Neural-network predictions for materials that may not exist (not simulated directly):

Hf2AsP in R3m by ML-r2SCAN -> plasma frequency ωp 1.76 eV
trigonal AgCsReCl6 (silver cesium rhenium chloride) in P-31c by ML-r2SCAN+rVV10 -> ΔHf -1.23 eV/atom